# Approximate values from a learned model for possibly hypothetical materials

ML-r²SCAN run on amorphous Mg0.6Si0.4 (remark: a learned potential made the glass) finished: formation energy = -0.01 eV/atom
ML-r²SCAN+rVV10 run on amorphous Al0.39Hf0.31Nb0.3O1.955 (remark: a learned potential made the glass) finished: formation energy = -3.25 eV/atom
ML-r²SCAN+rVV10 run on amorphous Si0.54Al0.24Y0.22OxNy (N/(N+O) = 0.08) (remark: a learned potential made the glass) finished: formation energy = -3.05 eV/atom
ML-r²SCAN+rVV10 run on amorphous Al0.59Si0.41OxNy (N/(N+O) = 0.25) (remark: a learned potential made the glass) finished: formation energy = -2.57 eV/atom
ML-r²SCAN+rVV10 run on amorphous Ti0.47Hf0.22Al0.21Si0.1O1.895 (remark: a learned potential made the glass) finished: formation energy = -3.34 eV/atom
ML-r²SCAN+rVV10 run on amorphous S24Sb44Te32 (remark: a learned potential made the glass) finished: formation energy = -0.06 eV/atom
ML-r²SCAN+rVV10 run on amorphous Sn0.81In0.14Ga0.05O1.905 (remark: a learned potential made the glass) finished: formation energy = -1.75 eV/atom
ML-r²SCAN+rVV10 run on amorphous In38Zn35Si27 oxide (remark: a learned potential made the glass) finished: formation energy = -2.10 eV/atom
ML-r²SCAN+rVV10 run on amorphous Si0.93Al0.04Sn0.03O1.98 (remark: a learned potential made the glass) finished: formation energy = -2.92 eV/atom
ML-r²SCAN+rVV10 run on amorphous Ca0.5Al0.39Mg0.11O1.195 (remark: a learned potential made the glass) finished: formation energy = -3.20 eV/atom
ML-r²SCAN+rVV10 run on amorphous C36H57O4Si3 (1.902 g/cm3) (remark: a learned potential made the glass) finished: formation energy = -0.20 eV/atom
ML-r²SCAN+rVV10 run on amorphous Mg0.39Si0.37Al0.24O1.49 (remark: a learned potential made the glass) finished: formation energy = -3.04 eV/atom
ML-r²SCAN+rVV10 run on amorphous B0.58Si0.35Li0.07O1.605 (remark: a learned potential made the glass) finished: formation energy = -2.70 eV/atom
ML-r²SCAN+rVV10 run on amorphous Ge17Si50Te33 (remark: a learned potential made the glass) finished: formation energy = 0.12 eV/atom
ML-r²SCAN run on amorphous Co51Fe32B17 (remark: a learned potential made the glass) finished: formation energy = 0.02 eV/atom
ML-r²SCAN+rVV10 run on amorphous H14N9O13Si64 (2.040 g/cm3) (remark: a learned potential made the glass) finished: formation energy = -0.49 eV/atom